Estimated by a model fitted to DFT

[estimated r²SCAN+rVV10] hexagonal niobium disilicide (0001) deposited on rhombohedral Ca2PI(0001) (remark: this method failed a lab check: work of separation): work of separation = 0.48 J/m²
[estimated r²SCAN+rVV10] orthorhombic niobium monoboride (111) deposited on tetragonal tin(110): work of separation = 2.4 J/m²
[estimated r²SCAN+rVV10] Fm-3m Ir(110) on Pm-3m BaMoO3(111): work of separation = 4.02 J/m²
[estimated r²SCAN+rVV10] R-3m KSmS2(10-11) on C2/m As2Te3(001): work of separation = 0.35 J/m²
[estimated r²SCAN+rVV10] Cmcm HfGe2(021) on P4/mmm FePt(001): work of separation = 3.63 J/m²
[estimated r²SCAN+rVV10] cubic MgPd(111) deposited on B20 PdGa(111): work of separation = 2.92 J/m²
[estimated r²SCAN+rVV10] I41/a CaMoO4(001) on I-4 Cu2ZnSnS4(100): work of separation = 0.47 J/m²
[estimated r²SCAN+rVV10] trigonal Ni2In3(0001) deposited on cubic scandium dodecaboride (100): work of separation = 2.35 J/m²
[estimated r²SCAN+rVV10] tetragonal ditungsten boride (001) deposited on fcc palladium(100): work of separation = 5.89 J/m²
[estimated r²SCAN+rVV10] 1T'-MoTe2(001) deposited on orthorhombic copper germanium telluride (101): work of separation = 0.47 J/m²
[estimated r²SCAN+rVV10] magnesium diboride (10−11) with a tin(100) overlayer (remark: this method has passed no lab check, and failed one on pairs that react): work of separation = 1.59 J/m²
[estimated r²SCAN+rVV10] rhombohedral LiRhO2(10-14) deposited on rhombohedral RbDyS2(0001): work of separation = 0.34 J/m²
[estimated r²SCAN+rVV10] orthorhombic zinc silicon nitride (100) deposited on monoclinic manganese phosphorus trisulfide (001): work of separation = 0.52 J/m²
[estimated r²SCAN+rVV10] hexagonal sodium arsenide (0001) deposited on rhombohedral indium fluoride (0001): work of separation = 1.45 J/m²
[estimated r²SCAN+rVV10] C15 YRh2(110) deposited on rock-salt thorium monoselenide (100): work of separation = 2.82 J/m²
[estimated r²SCAN+rVV10] fluorite-type praseodymium dihydride (111) deposited on orthorhombic gadolinium aluminate (110) (remark: this method failed a lab check: work of separation): work of separation = 1.38 J/m²